# Learned estimates of DFT results for materials that may not exist (not calculations)

When Ti2VO6 (Pmn2_1) is calculated with ML-r2SCAN+U+rVV10, the magnetisation is 0.11 T.